| crystal | space group | functional | remark | result |
|---|---|---|---|---|
| Y3BrSi2 | #12 | ML-r2SCAN | - | plasma frequency 2.1 eV |
| amorphous HfO2–CrFe interface | - | ML-r2SCAN | a learned potential made the glass; this method failed a lab check | effective work function 4.0 eV |
| orthorhombic BaZnOS(010) on top of cubic NaBr(100) | - | ML-r²SCAN+rVV10 | this method failed a lab check | work of separation 0.3 J/m² |
| Ba4GeSb4(110) surface | #137 | ML-r²SCAN+rVV10 | - | ionization energy 3.4 eV |